Q: What does ML-DFT (r2SCAN) give for amorphous Ge11Te38S51 (remark: a learned potential made the glass)?
A: The static dielectric constant ε0 is 15.3.

Q: What does ML-DFT (r2SCAN) give for melt-quenched amorphous Al-O-N (N/(N+O) = 0.52) (remark: a learned potential made the glass)?
A: The static dielectric constant ε0 is 9.5.

Q: What does ML-DFT (r2SCAN) give for melt-quenched amorphous SnGeTaOx (Sn:Ge:Ta = 46:31:23) (remark: a learned potential made the glass)?
A: The static dielectric constant ε0 is 12.8.

Task: estimate the ML-DFT (r2SCAN) result for amorphous Hf54Ti24Ni22 oxynitride with 8% N (remark: a learned potential made the glass).
Answer: static dielectric constant ε0 21.3